Estimated by a model fitted to DFT

When the Te-on-O substitution as a nearest neighbour of an interstitial N atom in m-ZrO2 is calculated with estimated HSE06, the binding energy, neutral complex from neutral partners is 0.6 eV. We ran ML-predicted HSE06 on P at a site normally held by Al and one Sr atom in place of a host Al atom on neighbouring sites in α-Al2O3 (space group R-3c) and found that its energy lowering upon pairing, P_Al(+2) + Sr_Al(+1) → P_Al–Sr_Al(+3) is 0.13 eV. When vacancy-mediated La_Be (V_Be partner) carrying total charge -1 in BeO (wurtzite) is calculated with ML-estimated r2SCAN, the kinetic barrier to long-range diffusion is 2.59 eV. We ran surrogate HSE06 on F at a site normally held by O and Se on the O sublattice side by side in monoclinic HfO2 and found that its binding energy (positive if they attract) (F_O(+1) + Se_O(+4) → F_O–Se_O(+5)) is -0.58 eV. When the complex formed by a vanadium interstitial defect and a substitutional F impurity at the N site in c-BN is calculated with estimated HSE06 hybrid DFT (remark: shallow levels aren't counted), the transition level below conduction band (-1/-2) is 0.04 eV. When a zinc atom occupying a silicon site beside a Cl_Si substitution in 4H-SiC (space group P63mc) is calculated with estimated HSE06, the pair binding energy at total charge -2 is 0.65 eV. When calcium at a silicon site paired with a potassium interstitial in alpha-quartz SiO2 (space group P3221) is calculated with estimated HSE06, the energy gain upon Ca_Si(-1) + K_i(+1) → Ca_Si–K_i(0) is 1.93 eV. When a nearest-neighbor pair of interstitial beryllium and manganese in place of one gallium atom in β-Ga2O3 is calculated with ML-HSE06 (remark: shallow levels aren't counted), the transition level above valence band (+4/+3) is 0.03 eV.